Estimated by a model fitted to DFT

cubic Ra(110)/trigonal MgBe2N2(0001) junction; ML-predicted r2SCAN+rVV10 (remark: this method failed a lab check: work of separation); work of separation per unit area 0.46 J m⁻²
P63/mmc V2AlC(0001) on I41/a SrAu2O4(110); ML-predicted r2SCAN+rVV10 (remark: this method failed a lab check: work of separation); work of separation per unit area 5.94 J m⁻²
hexagonal WC(10-11)/cubic BP(110) junction; ML-predicted r2SCAN+rVV10 (remark: this method failed a lab check: work of separation); work of separation per unit area 3.05 J m⁻²
hexagonal LaGa2(10-11)/hexagonal InGaO3(0001) junction; ML-predicted r2SCAN+rVV10 (remark: this method failed a lab check: work of separation); work of separation per unit area 2.43 J m⁻²
tetragonal MnIr(101)/hexagonal Ti2AlC(0001) junction; ML-predicted r2SCAN+rVV10; work of separation per unit area 4.87 J m⁻²
Ta(110) on Si-ended Mo3Si(110) (A15 structure); ML-predicted r2SCAN+rVV10 (remark: this method has passed no lab check, and failed one on pairs that react); interface separation energy 4.31 J m⁻²
hexagonal AuSn(0001)/orthorhombic SrZnO2(001) junction; ML-predicted r2SCAN+rVV10 (remark: this method failed a lab check: work of separation); work of separation per unit area 1.12 J m⁻²
P63/m Sr3GaN3(0001) on Pnma GeS(100); ML-predicted r2SCAN+rVV10; work of separation per unit area 0.83 J m⁻²